compound, theory, remark, result
PbZrO3/BaTiO3 on BiSc0.75Lu0.25O3(001), an ML model of a dielectric-dependent hybrid + SOC, this method failed a lab check, ΔEv (PbZrO3 relative to BaTiO3) 0.56 eV
"CaZr0.25Hf0.75O3/YScO3 heterojunction, pseudomorphic on KNbO3(001)", an ML model of a dielectric-dependent hybrid + SOC, this method failed a lab check, ΔEv (CaZr0.25Hf0.75O3 relative to YScO3) -0.57 eV
"La0.5Y0.5ScO3/Ba0.5Ca0.5TiO3 heterojunction, pseudomorphic on K0.5Ag0.5NbO3(001)", an ML model of a dielectric-dependent hybrid + SOC, this method failed a lab check, ΔEv (La0.5Y0.5ScO3 relative to Ba0.5Ca0.5TiO3) -0.20 eV
"K0.5Ag0.5TaO3/La0.5Y0.5ScO3 heterojunction, pseudomorphic on BaSnO3(001)", an ML model of a dielectric-dependent hybrid + SOC, this method failed a lab check, ΔEv (K0.5Ag0.5TaO3 relative to La0.5Y0.5ScO3) 0.28 eV